Estimates for ideal, clean interfaces

ML-estimated r²SCAN+rVV10 predicts that a TiRu(100) (Pm3̄m)/HfZrO₄(001) (P2₁) [ferroelectric hafnia (100)] junction (remark: this method failed a lab check: work of separation) has a work of separation of 2.61 J/m². ML-estimated r²SCAN+rVV10 gives a Rh₂P(111) (Fm3̄m)/Tc(101̄0) (P6₃/mmc) junction a work of separation of 3.5 J/m². ML-estimated r²SCAN+rVV10 predicts that a Ga(100) (Cmce)/LaRh(111) (Cmcm) junction has a work of separation of 2.3 J/m². ML-estimated r²SCAN+rVV10 gives a FeB(110) (Pnma)/ScSb(100) (Fm3̄m) junction a work of separation of 1.96 J/m². ML-estimated r²SCAN+rVV10 gives a ZrTe(101̄0) (P6̄m2)/Mo₃Ge(110) (Pm3̄n) junction a work of separation of 2.24 J/m². ML-estimated r²SCAN+rVV10 gives an Y₅Si₃(0001) (P6₃/mcm)/Zr(0001) (P6₃/mmc) junction a work of separation of 2.86 J/m². ML-estimated r²SCAN+rVV10 gives a MgCu₂(111) (Fd3̄m)/HfSi₂(021) (Cmcm) junction a work of separation of 2.93 J/m². ML-estimated r²SCAN+rVV10 gives a NbAs₂(101̄) (C2/m)/TaN(101̄0) (P6̄2m) junction a work of separation of 2.32 J/m². ML-estimated r²SCAN+rVV10 predicts that a LaGaO₃(100) (Pnma)/MgTiO₃(011̄2) (R3̄) junction has a work of separation of 1.21 J/m². ML-estimated r²SCAN+rVV10 gives a MoO₂(100) (P4₂/mnm)/Ta₃N₅(001) (Cmcm) junction (remark: this method failed a lab check: work of separation) a work of separation of 1.26 J/m². ML-estimated r²SCAN+rVV10 predicts that a TaTe₄(110) (P4/mcc)/HfSe₃(001) (P2₁/m) junction (remark: this method failed a lab check: work of separation) has a work of separation of 0.25 J/m². ML-estimated r²SCAN+rVV10 gives Ni(001) on top of MoB(110) (remark: this method has passed no lab check, and failed one on pairs that react) a work of separation of 4.26 J/m². ML-estimated r²SCAN+rVV10 gives a Ni₃C(112̄3) (R3̄c)/Li(110) (Im3̄m) junction a work of separation of 2.51 J/m². ML-estimated r²SCAN+rVV10 predicts that a Pm(0001) (P6₃/mmc)/Ti₅Te₄(110) (I4/m) junction has a work of separation of 1.73 J/m². ML-estimated r²SCAN+rVV10 predicts that I-42m Cu2HgSiTe4(001) on Fd-3m Si(100) has a work of separation of 1.18 J/m². ML-estimated r²SCAN+rVV10 gives Cmcm TiSi2(010) on I-42m NiSi3P4(102) (remark: this method failed a lab check: work of separation) a work of separation of 2.45 J/m².